A fitted model's guesses for real and hypothetical materials (not first-principles results).

When Ga3Cu8Ti5 in Pm-3m is calculated with ML-DFT (r2SCAN), the unscreened plasma frequency is 3.10 eV.
When Ir4Mo4Ga5 in I4/m is calculated with ML-DFT (r2SCAN), the unscreened plasma frequency is 2.88 eV.
When Pt3Te2 in R32 is calculated with ML-DFT (r2SCAN), the unscreened plasma frequency is 3.76 eV.
When Al3Ru4Hf in Pmmm is calculated with ML-DFT (r2SCAN), the unscreened plasma frequency is 5.13 eV.
When Y8InGa5 in I-4 is calculated with ML-DFT (r2SCAN), the unscreened plasma frequency is 0.97 eV.
When Au10Ru2Ag3Mg10 in Pmm2 is calculated with ML-DFT (r2SCAN), the unscreened plasma frequency is 4.48 eV.
We ran ML-DFT (r2SCAN) on ordered La5Al1.5Ga1.5 in P-62m and found that its unscreened plasma frequency is 1.65 eV.
When NiMn5 in C2/m is calculated with ML-DFT (r2SCAN), the unscreened plasma frequency is 3.56 eV.
We ran ML-DFT (r2SCAN) on Ca3La18Al2Cu2Au9 in P63/mcm and found that its unscreened plasma frequency is 1.73 eV.
We ran ML-DFT (r2SCAN) on PtIr2Mg8 in Immm and found that its unscreened plasma frequency is 4.71 eV.
When Au4Ga6MgY in Immm is calculated with ML-DFT (r2SCAN), the unscreened plasma frequency is 4.81 eV.
When Ti3Hg2N in P4132 is calculated with ML-DFT (r2SCAN), the unscreened plasma frequency is 1.99 eV.
When AlY7Sr8Se14S2 in P-3m1 is calculated with ML-r2SCAN+rVV10, the unscreened plasma frequency is 2.21 eV.
When Ru3Sr4O12 in Pmn21 is calculated with ML-DFT (r2SCAN), the unscreened plasma frequency is 0.76 eV.
When Rh2Pd2HfMg in P-3m1 is calculated with ML-DFT (r2SCAN), the unscreened plasma frequency is 4.01 eV.
We ran ML-DFT (r2SCAN) on TiZr12Au3 in P4/mmm and found that its unscreened plasma frequency is 2.73 eV.
When BiInPd4Mg2 in R-3m is calculated with ML-DFT (r2SCAN), the unscreened plasma frequency is 5.67 eV.
When Sc2RhGa2 in C2/m is calculated with ML-DFT (r2SCAN), the unscreened plasma frequency is 3.06 eV.
We ran ML-DFT (r2SCAN) on RuMg2Y3 in Cmmm and found that its unscreened plasma frequency is 2.84 eV.
We ran ML-DFT (r2SCAN) on Mg14HfSc in P4/nmm and found that its unscreened plasma frequency is 3.95 eV.
We ran ML-DFT (r2SCAN) on Fe3MnMg2 in C2/m and found that its unscreened plasma frequency is 3.02 eV.
We ran ML-DFT (r2SCAN) on Hf8NiTa3 in R3m and found that its unscreened plasma frequency is 2.52 eV.
When Al2AuPd9 in P4/mmm is calculated with ML-DFT (r2SCAN), the unscreened plasma frequency is 4.38 eV.
When Rh2Ag5Sc4Li12N2 in C2/m is calculated with ML-DFT (r2SCAN), the unscreened plasma frequency is 3.21 eV.